Estimated by a model fitted to DFT

surrogate HSE06 gives Y on Hf's site next to interstitial O in monoclinic HfO2 (P21/c) (remark: shallow levels aren't counted) an ε(0/−) − Ev of 1.21 eV.